Surrogate-model predictions

At the ML-estimated HSE06 level, substitutional fluorine on the silicon sublattice next to a sodium atom at an interstitial site in silicon shows a neutral-state association energy of 1.53 eV.